Estimated by a model fitted to DFT

## WC-type MoP(10-11)/hexagonal Ru<sub>2</sub>B<sub>3</sub>(10-10) interface
ML-r2SCAN+rVV10 results
work of separation per unit area: 4.3 J/m²